Throughout this document, values are a machine-learned model's estimates of what the named functional would produce, not calculations or measurements. Some random noise has been added.

For reference, the estimated r2SCAN relaxed film-substrate work of separation for Ir(111) on Al-ended 312 MAX-type Ti3AlC2(0001) with 5.3 atoms/nm² of O trapped beneath the film (remark: not checked against measurements) is about 3.9 J/m2.
Turning to substitutional As where Pt meets SiGe(001) (remark: an idealized interface), the estimated r2SCAN energy of segregation (dopant at the optimal interface site minus dopant in the semiconductor) amounts to about -1.1 eV.
System: the H interstitial at the interface between Pd2Ge and Si(111) (remark: an idealized interface); functional: estimated r2SCAN; segregation energy (minimum dopant energy over interface sites minus its energy within the semiconductor): -0.4 eV.
Checked the estimated HSE06 binding energy (neutral pair relative to its separate neutral parts, positive if bound) for a complex of the Mo_i defect and substitutional Br on the N site at nearest-neighbour separation in BN (P63/mmc) and got 1.97 eV.
Estimated r2SCAN puts the relaxed work of separation (cost per unit area of detaching the film, with the impurity on the more favourable face) for V(110) in contact with Zr-ended 211 MAX-type Zr2SnC(0001) across an interface containing 5.1e14 Mn atoms per square centimetre (remark: not checked against measurements) at about 3.4 J/m2.
We consider the Mo(110)/Mo2N(001) (anti-anatase structure) interface after the addition of 12.9 atoms of P per square nanometre (remark: this method has passed no lab check, and failed one on pairs that react), for which the estimated r2SCAN+rVV10 relaxed separation energy per unit area is 2.4 J/m2.
With exchange and correlation described by estimated r2SCAN, the interfacial segregation energy (energy at the preferred interface site, taking the semiconductor interior as zero) for the Sr5Si3 (relaxed from COD 8101453)/SiGe(001) heterointerface hosting H at an interstitial site (remark: an idealized interface) is -1.4 eV.
The association energy (energy released on pairing, with all species neutral) that estimated HSE06 assigns to Bi substituting for O immediately neighbouring one Na atom in an interstitial position in Sc2O3 (Ia-3) is about 2.3 eV.
Note on the defect in silicon made by adding the Ta_i defect to a dopant-vacancy complex of composition TeV (remark: all defects neutral): interstitial trapping energy with estimated HSE06 is 3.55 eV.
Evaluating the association energy (energy released on pairing, with all species neutral) for the nearest-neighbour configuration of Zn at an interstitial site and the Cu interstitial in bixbyite Y2O3 with estimated HSE06 gives 1.2 eV.
Here the relaxed separation work (lower of the values for leaving the impurity on the film or on the substrate) for the W(110)/ζ-Fe2N-type V2C(111) boundary decorated with 1/2 ML of B (remark: this method has passed no lab check, and failed one on pairs that react) is given by estimated r2SCAN+rVV10 as 5.6 J/m².
